Every entry in this file is a machine-learned estimate of what the listed functional would return, not a calculated or measured result. Some random noise has been added.

If ML-predicted DFT (r2SCAN) is used for an interstitial Cl atom at the La$_{2}$Ni$_{3}$ (relaxed from COD 1540869)/silicon(110) interface (remark: an idealized interface), the resulting interfacial dopant segregation energy is about -4.3 eV.
Q: What is the ML-predicted hybrid DFT (HSE06) association energy for neutral defects (> 0 is attractive) for O on Si's site next to interstitial Sc in zinc-blende SiGe (F-43m, an ordered alloy)? A: 2.8 eV.
Note on the Ru interstitial at the boundary between silicon(110) and a film of Hf$_{5}$Ge$_{3}$ (Mn5Si3 type) (remark: an idealized interface): minimum segregation energy (interface minus semiconductor interior, at the most favourable site) with ML-predicted DFT (r2SCAN) is -3.28 eV.
Here the E_bind for neutral defects (energy cost of separating the pair) for the v_N-Cr_i complex in 2H-aluminum nitride is given by ML-predicted hybrid DFT (HSE06) as about 3.2 eV.
According to ML-predicted DFT (r2SCAN), the interface segregation energy for the yttrium monoselenide (relaxed from COD 1538958)/silicon(100) heterointerface hosting one Sc atom in an interstitial position (remark: an idealized interface) equals -1.47 eV.
In the case of diamond-cubic Ge (Fd-3m) containing an interstitial Cu atom attached to the vacancy-dopant cluster S4V, the trapping energy (energy released when the neutral cluster binds one more neutral interstitial) from ML-predicted hybrid DFT (HSE06) is 1.9 eV.
The value we adopt for the ML-predicted DFT (r2SCAN) interfacial segregation energy (energy at the preferred interface site, taking the semiconductor interior as zero) of the Ni_i defect at the interface between Mo$_{3}$Ge and germanium(110) (remark: an idealized interface) is -2.1 eV.
For the association energy for neutral pair from neutral constituents (positive means attraction) for a Ta interstitial defect complexed with substitutional Cu (Ta_i–Cu_Si) in diamond cubic Si (Fd-3m, No. 227), the ML-predicted hybrid DFT (HSE06) value is about 2.78 eV.
The ML-predicted r2SCAN+rVV10 data give the work of adhesion (energy per area to part the interface into relaxed surfaces, leaving the impurity where the energy is lower) for the scandium(0001)/vanadium monoboride (111) boundary decorated with S at 3.4 atoms per nm² (remark: this method has passed no lab check, and failed one on pairs that react) as 3.32 J/m2.
The dopant segregation energy obtained with ML-predicted DFT (r2SCAN) for an interstitial N atom sitting between the a-Tm$_{0.7}$Al$_{0.3}$O$_{0.91}$N$_{0.39}$ film and the SiGe$_{3}$(001) surface (remark: an idealized interface; a learned potential made the glass) is 0.1 eV.
